Estimated by a model fitted to DFT

compound & functional & remark & work of separation [J/m²] \\
\hline
Cmcm CrB(010) on F-43m BeSe(110) & ML-r2SCAN+rVV10 & this method failed a lab check: work of separation & 1.79 \\
Co2MnSi(111) on a RuB2(100) substrate & ML-r2SCAN+rVV10 & - & 3.99 \\
ThN(100) on a Mo2GaC(0001) substrate & ML-r2SCAN+rVV10 & - & 2.99 \\
TaS2(0001) on an Ag2GeS3(010) substrate & ML-r2SCAN+rVV10 & this method failed a lab check: work of separation & 0.35 \\
RbNdS2(0001) on an Y3TaO7(110) substrate & ML-r2SCAN+rVV10 & - & 0.33 \\
PtSi(011) on an Ag2ZnSnS4(103) substrate & ML-r2SCAN+rVV10 & this method failed a lab check: work of separation & 1.4 \\
Er(10-10) on a KCl(100) substrate & ML-r2SCAN+rVV10 & this method failed a lab check: work of separation & 0.35 \\
ScGe(111) on a V2C(010) substrate & ML-r2SCAN+rVV10 & - & 3.18 \\
Fm-3m Pt(110) on Pbam Bi2Al4O9(010) & ML-r2SCAN+rVV10 & this method failed a lab check: work of separation & 1.11 \\
CoB(210) on a Cr3C2(001) substrate & ML-r2SCAN+rVV10 & - & 4.55 \\
Hf(0001) on a hexagonal CdS(0001)A substrate & ML-r2SCAN+rVV10 & this method failed a lab check: work of separation & 2.84 \\
PtGe2(010) on a NbIr(101) substrate & ML-r2SCAN+rVV10 & - & 3.09 \\